Surrogate-model predictions

I41/a BaMoO4(001) on P-43m Cu3VS4(100) / ML-predicted r²SCAN+rVV10 / interfacial work of separation 0.63 J/m2
PdCoO₂(0001)/Sc₂C(01-11) stack / ML-predicted r²SCAN+rVV10 / interfacial work of separation 5.45 J/m2
Sb(0001) coating on PbF₂(110) / ML-predicted r²SCAN+rVV10 (remark: this method failed a lab check: a work of adhesion's change between two substrates) / interfacial work of separation 0.23 J/m2
Pm-3n Nb3Au(111) on R-3m RbLaSe2(0001) / ML-predicted r²SCAN+rVV10 (remark: this method failed a lab check: work of separation) / interfacial work of separation 0.34 J/m2
P4/nmm Ta2Se(001) on P42/mnm SnO2(110) / ML-predicted r²SCAN+rVV10 (remark: this method failed a lab check: work of separation) / interfacial work of separation 0.64 J/m2
CaPdF₆(01-12)/ZnAl₂O₄(111) stack / ML-predicted r²SCAN+rVV10 / interfacial work of separation 1.94 J/m2
Pm-3n Mo3Si(100) on P-43m Cu3NbS4(100) / ML-predicted r²SCAN+rVV10 (remark: this method failed a lab check: work of separation) / interfacial work of separation 1.96 J/m2
cubic TaN(100)/LaRh₂(110) stack / ML-predicted r²SCAN+rVV10 / interfacial work of separation 2.84 J/m2
LaSe(100)/ZrB₂(0001) stack / ML-predicted r²SCAN+rVV10 / interfacial work of separation 2.72 J/m2
Pm-3m FeNi3(111) on Fm-3m La(111) / ML-predicted r²SCAN+rVV10 / interfacial work of separation 3.5 J/m2
MnSb(10-10)/V₃S(110) stack / ML-predicted r²SCAN+rVV10 / interfacial work of separation 2.09 J/m2
Au(100)/Co₂FeSi(100) stack / ML-predicted r²SCAN+rVV10 / interfacial work of separation 3.49 J/m2
P41212 Ti5Si4(101) on I4/mmm Ba2ZrS4(001) / ML-predicted r²SCAN+rVV10 (remark: this method failed a lab check: work of separation) / interfacial work of separation 1.22 J/m2
Bi₂O₃(010)/TiS₂(0001) stack / ML-predicted r²SCAN+rVV10 / interfacial work of separation 0.28 J/m2
V(110)/ScPt₃(110) stack / ML-predicted r²SCAN+rVV10 / interfacial work of separation 5.32 J/m2
BaMoO₃(100)/K₂Te(110) stack / ML-predicted r²SCAN+rVV10 (remark: this method failed a lab check: work of separation) / interfacial work of separation 0.75 J/m2
Ti₅Si₃(10-10)/Nb₃Sn(110) stack / ML-predicted r²SCAN+rVV10 / interfacial work of separation 5.28 J/m2
TaN(11-20) [P-6m2]/InTaO₄(010) stack / ML-predicted r²SCAN+rVV10 (remark: this method failed a lab check: work of separation) / interfacial work of separation 2.85 J/m2
Fm-3m RbF(100) on P4/nmm BaHBr(001) / ML-predicted r²SCAN+rVV10 / interfacial work of separation 0.2 J/m2
Ni₂B(110)/BaSe₃(100) stack / ML-predicted r²SCAN+rVV10 (remark: this method failed a lab check: work of separation) / interfacial work of separation 2.66 J/m2
SnF₃(100)/Ba₂CaWO₆(110) stack / ML-predicted r²SCAN+rVV10 / interfacial work of separation 1.51 J/m2
ScGe(010)/Pa(110) stack / ML-predicted r²SCAN+rVV10 / interfacial work of separation 2.33 J/m2
Pd(001) coating on B-ended Ta₂B(001) / ML-predicted r²SCAN+rVV10 (remark: this method has passed no lab check, and failed one on pairs that react) / interfacial work of separation 4.6 J/m2
TaC(100)/RbYS₂(10-11) stack / ML-predicted r²SCAN+rVV10 (remark: this method failed a lab check: work of separation) / interfacial work of separation 0.42 J/m2
BaF₂(110)/BaNb₂O₆(010) stack / ML-predicted r²SCAN+rVV10 / interfacial work of separation 0.52 J/m2
Fd-3m LiGa(111) on R-3 ZnTiO3(0001) / ML-predicted r²SCAN+rVV10 (remark: this method failed a lab check: work of separation) / interfacial work of separation 1.74 J/m2
TaB₂(0001)/TaS₂(0001) stack / ML-predicted r²SCAN+rVV10 / interfacial work of separation 2.81 J/m2
Ti₂AlN(0001)/TeO₃(01-12) stack / ML-predicted r²SCAN+rVV10 (remark: this method failed a lab check: work of separation) / interfacial work of separation 10.65 J/m2
SrTe(100)/Ca₃SnO(110) stack / ML-predicted r²SCAN+rVV10 / interfacial work of separation 0.55 J/m2
Ca(110)/CrB(010) stack / ML-predicted r²SCAN+rVV10 / interfacial work of separation 2.27 J/m2
Im-3m Nb(100) on Pnma PdSi(101) / ML-predicted r²SCAN+rVV10 / interfacial work of separation 4.05 J/m2
Pd₂B(010)/LuPd(110) stack / ML-predicted r²SCAN+rVV10 / interfacial work of separation 2.81 J/m2